Estimated by a model fitted to DFT

Cmcm TiSi2(021) on R-3m NaYS2(0001)
functional: ML-estimated r²SCAN+rVV10
remark: this method failed a lab check: work of separation
work of separation: 0.4 J/m²

C2/m Nb2Se(001) on P63mc CdSe(10-10)
functional: ML-estimated r²SCAN+rVV10
remark: this method failed a lab check: work of separation
work of separation: 0.8 J/m²

Hf(0001)–YF₃(010) interface
functional: ML-estimated r²SCAN+rVV10
remark: this method failed a lab check: a work of adhesion's change between two substrates
work of separation: 0.8 J/m²

hexagonal Ni₃N(112̄1) on cubic LaS(100)
functional: ML-estimated r²SCAN+rVV10
work of separation: 2.3 J/m²

Pm-3m CuAu3(100) on P63/mmc Hf(10-11)
functional: ML-estimated r²SCAN+rVV10
work of separation: 4.3 J/m²

rhombohedral As(0001) on tetragonal TiAlN₂(001) [rock salt (100)]
functional: ML-estimated r²SCAN+rVV10
work of separation: 1.4 J/m²

cubic K₂S(110) on monoclinic ZrSe₃(001)
functional: ML-estimated r²SCAN+rVV10
work of separation: 0.4 J/m²

P-4m2 CdZnTe2(100) [zincblende (110)] on I-4 BPO4(100)
functional: ML-estimated r²SCAN+rVV10
work of separation: 0.4 J/m²

hexagonal Hf₅Ge₃(0001) on rhombohedral RbHoS₂(0001)
functional: ML-estimated r²SCAN+rVV10
remark: this method failed a lab check: work of separation
work of separation: 0.8 J/m²

hexagonal Co(0001) on monoclinic Lu₂Si₂O₇(110)
functional: ML-estimated r²SCAN+rVV10
remark: this method failed a lab check: work of separation
work of separation: 1 J/m²

rhombohedral PdCoO₂(011̄2) on cubic Pb(100)
functional: ML-estimated r²SCAN+rVV10
work of separation: 1.3 J/m²

Pca21 ZrO2(100) on Fm-3m PrN(100)
functional: ML-estimated r²SCAN+rVV10
work of separation: 1.7 J/m²

hexagonal ZrTe(112̄0) on tetragonal MoSi₂(001)
functional: ML-estimated r²SCAN+rVV10
work of separation: 2.1 J/m²

GaSe(0001) (P6̄m2) on trigonal Nd₂O₂Se(011̄1)
functional: ML-estimated r²SCAN+rVV10
work of separation: 0.3 J/m²

tetragonal FeNi(001) on orthorhombic RuGa₂(010)
functional: ML-estimated r²SCAN+rVV10
remark: this method failed a lab check: work of separation
work of separation: 3.5 J/m²

cubic V(110) on cubic MgSe(100)
functional: ML-estimated r²SCAN+rVV10
remark: this method failed a lab check: work of separation
work of separation: 1.7 J/m²

cubic Mg₂Ge(111) on trigonal La₂O₂Se(0001)
functional: ML-estimated r²SCAN+rVV10
work of separation: 0.9 J/m²

tetragonal FePt(100) on cubic Co₂MnAl(100)
functional: ML-estimated r²SCAN+rVV10
work of separation: 5.2 J/m²

orthorhombic FeP₂(101) on trigonal SrGeTeO₆(112̄0)
functional: ML-estimated r²SCAN+rVV10
work of separation: 2 J/m²

cubic PaN(100) on cubic ScNi₂(100)
functional: ML-estimated r²SCAN+rVV10
work of separation: 3.4 J/m²

Cmce P(010) on Pmc21 AlInN2(100) [wurtzite (11-20)]
functional: ML-estimated r²SCAN+rVV10
work of separation: 0.6 J/m²

orthorhombic ZrSi(001) on tetragonal NiSi₃P₄(102)
functional: ML-estimated r²SCAN+rVV10
remark: this method failed a lab check: work of separation
work of separation: 2 J/m²

Sb(0001)–polar orthorhombic hafnia-structured HfO₂(110) interface
functional: ML-estimated r²SCAN+rVV10
remark: this method failed a lab check: a work of adhesion's change between two substrates
work of separation: 0.6 J/m²

tetragonal IrO₂(100) on hexagonal Pd₂Si(101̄0)
functional: ML-estimated r²SCAN+rVV10
work of separation: 2.8 J/m²

tetragonal Ta₅Si₃(110) on trigonal GeO₂(011̄1)
functional: ML-estimated r²SCAN+rVV10
remark: this method failed a lab check: work of separation
work of separation: 3.7 J/m²

hexagonal WN(101̄0) on hexagonal MnSb(101̄1)
functional: ML-estimated r²SCAN+rVV10
work of separation: 1.3 J/m²

cubic ThSe(100) on hexagonal AgAlO₂(101̄0)
functional: ML-estimated r²SCAN+rVV10
remark: this method failed a lab check: work of separation
work of separation: 1.7 J/m²

hexagonal WSe₂(0001) on cubic ZnCr₂O₄(111)
functional: ML-estimated r²SCAN+rVV10
work of separation: 0.4 J/m²

trigonal Ti₃O(0001) on hexagonal NbB₂(0001)
functional: ML-estimated r²SCAN+rVV10
work of separation: 8.1 J/m²

Ag(001)–W₂B(101) interface
functional: ML-estimated r²SCAN+rVV10
remark: this method has passed no lab check, and failed one on pairs that react
work of separation: 3 J/m²

cubic Ir(111) on cubic PbTe(100)
functional: ML-estimated r²SCAN+rVV10
remark: this method failed a lab check: work of separation
work of separation: 1.9 J/m²

tetragonal MoO₂(100) on tetragonal Zr₂Ni(101)
functional: ML-estimated r²SCAN+rVV10
work of separation: 3.6 J/m²